ML-r2SCAN predicts that Pr$_{7}$In$_{14}$Ni$_{7}$HgAu$_{3}$ (#63) (remark: 4f levels left out) has an estimated bandgap of 0.00 eV.